Surrogate-model predictions

[surrogate r2SCAN+rVV10] ScGe(010) grown on TiO₂(101) [I4₁/amd] (remark: this method failed a lab check: work of separation): work of separation per unit area = 1.35 J/m^2
[surrogate r2SCAN+rVV10] YSF(0001) grown on CaF₂(110): work of separation per unit area = 1.26 J/m^2
[surrogate r2SCAN+rVV10] Tc(101̄1) grown on Ni₃Si(110): work of separation per unit area = 5.13 J/m^2
[surrogate r2SCAN+rVV10] P42/nmc HfO2(001) on C2221 Y3TaO7(010): work of separation per unit area = 1.9 J/m^2